Q: What does ML-r2SCANh give for trigonal CuErSe2 [P3m1, no. 156] (remark: without LO-TO splitting)?
A: The ω_max(Γ) is 210 1/cm.

Task: estimate the ML-r2SCAN+rVV10 with HSE06 band edges result for the orthorhombic ScAlN2(100) [wurtzite (11-20)]/tetragonal CsAuCl3(112) heterointerface.
Answer: hole barrier from the film into the substrate 0.14 eV

Q: What does ML-r2SCAN give for trigonal Al3CuRh [P3m1, no. 156]?
A: The K0 is 144 GPa.

Task: estimate the ML-r2SCAN result for a-HfSiO4 with a HfSb metal gate (remark: a learned potential made the glass; this method failed a lab check).
Answer: EWF 4.24 eV